Estimated by a model fitted to DFT

monoclinic HfO₂, V_O-Cu_Hf associate by surrogate DFT-HSE06 -> binding energy (energy released on pairing) for (Cu_Hf-V_O)⁺ from Cu_Hf⁻ + V_O²⁺ 1.75 eV
h-BN, Liᵢ-Fᵢ associate by ML-predicted DFT-HSE06 -> binding energy (energy released on pairing) for (Fᵢ-Liᵢ)²⁺ from Fᵢ⁺ + Liᵢ⁺ -0.63 eV
theta-Al₂O₃, Sn_Al-F_O associate by ML-predicted DFT-HSE06 -> binding energy (energy released on pairing) for (F_O-Sn_Al)⁰ from F_O⁺ + Sn_Al⁻ 1.76 eV
β-Si₃N₄, V_N-Re_Si associate by ML-predicted DFT-HSE06 -> binding energy (energy released on pairing) for neutral pair from neutral constituents 3.09 eV
beta-Ga₂O₃, Ta_Ga-Be_Ga associate by ML-estimated DFT-HSE06 -> binding energy (energy released on pairing) for (Be_Ga-Ta_Ga)⁺ from Be_Ga⁻ + Ta_Ga²⁺ 1.08 eV
monoclinic ZnGaInO₄ (space group P2/m), vanadium interstitial adjacent to Li substituting for Zn, compositionally ordered alloy by surrogate DFT-HSE06 (remark: shallow levels aren't counted) -> trap level Et − Ev (+/2+) 2.29 eV
cubic BAs (space group F-43m), Nb_B-C_As associate by estimated DFT-HSE06 -> binding energy (energy released on pairing) for (C_As-Nb_B)⁰ from C_As⁻ + Nb_B⁺ 1.24 eV
wurtzite AlN (space group P6₃mc), W_Al-Ge_Al associate by ML-estimated DFT-HSE06 (remark: shallow levels aren't counted) -> trap level Et − Ev (3+/4+) 0.97 eV
monoclinic ZrO₂, In_Zr-C_Zr associate by estimated DFT-HSE06 (remark: shallow levels aren't counted) -> trap level Et − Ev (5-/3-) 4.94 eV
α-quartz SiO₂ (space group P3₂21), V_Si-C_O associate by ML-DFT-HSE06 (remark: shallow levels aren't counted) -> trap level Et − Ev (+/2+) 3.52 eV
SrTiO3 (space group I4/mcm), Si migration by the interstitial mechanism, tetragonal, charge +2 by ML-predicted DFT-r2SCAN -> migration barrier 1.26 eV
sinoite (Si₂N₂O), Nb_Si-Ga_N associate by ML-estimated DFT-HSE06 -> binding energy (energy released on pairing) for (Ga_N-Nb_Si)³⁻ from Ga_N²⁻ + Nb_Si⁻ -0.26 eV
ZnO (space group P63mc), C migration by the vacancy mechanism, wurtzite, on O's site, paired with a vacancy of O, charge -2 by surrogate DFT-r2SCAN -> migration barrier 2.73 eV
cuprite Cu₂O (space group Pn-3m), interstitial Ar diffusion, charge state 0 by ML-estimated DFT-r2SCAN -> migration barrier 0.25 eV
Si-I, Oᵢ-Beᵢ associate by surrogate DFT-HSE06 -> binding energy (energy released on pairing) for (Beᵢ-Oᵢ)⁰ from Beᵢ⁰ + Oᵢ⁰ 0.74 eV
3C-SiC (space group F-43m), diffusion of the N_Si-V_Si complex, charge state 0 by surrogate DFT-HSE06 -> migration barrier 6.75 eV
zinc-blende GaAs (space group F-43m), Sn_Ga-Nb_Ga associate by ML-DFT-HSE06 -> binding energy (energy released on pairing) for (Nb_Ga-Sn_Ga)²⁺ from Nb_Ga⁺ + Sn_Ga⁺ -0.22 eV
diamond-cubic Ge, Feᵢ-Cr_Ge associate by estimated DFT-HSE06 (remark: shallow levels aren't counted) -> trap level Et − Ev (0/+) 0.58 eV
tetragonal HfSiO₄ (space group I4₁/amd), N_O-Be_Hf associate by ML-estimated DFT-HSE06 -> binding energy (energy released on pairing) for (Be_Hf-N_O)³⁻ from Be_Hf²⁻ + N_O⁻ -0.85 eV
hexagonal La2O3 (space group P-3m1), Te on O's site next to interstitial Li by ML-predicted DFT-HSE06 (remark: shallow levels aren't counted) -> trap level Et − Ev (+/3+) 1.77 eV
hexagonal GeO₂, Ti_Ge-Ti_Ge associate by ML-estimated DFT-HSE06 -> binding energy (energy released on pairing) for (Ti_Ge-Ti_Ge)⁺ from Ti_Ge⁰ + Ti_Ge⁺ 0.39 eV
zinc-blende CdTe (space group F-43m), interstitial Cr next to interstitial H by ML-DFT-HSE06 (remark: shallow levels aren't counted) -> trap level Et − Ev (+/2+) 0.35 eV
CuAu-type GaInAs₂, La_Ga-Hf_Ga associate, compositionally ordered alloy by ML-estimated DFT-HSE06 -> binding energy (energy released on pairing) for (Hf_Ga-La_Ga)⁺ from Hf_Ga⁺ + La_Ga⁰ 0.03 eV
C (space group Fd-3m), Ni migration by the interstitial mechanism, diamond-cubic, charge +2 by surrogate DFT-HSE06 -> migration barrier 1.18 eV